# Output of a DFT surrogate for real and hypothetical materials (not first-principles results)

[ML-r2SCAN+rVV10] La₄Y₂Be₂As₃H (R3m, rhombohedral): G = 40 GPa
[ML-r2SCAN+U] FeReO₄ (P2₁2₁2, orthorhombic): G = 82 GPa
[ML-r2SCAN meta-GGA] ZnMnF4 (I41md): G = 31 GPa
[ML-r2SCAN+D4] Bi₄SiTe₇ (P3̄m1, trigonal): G = 19 GPa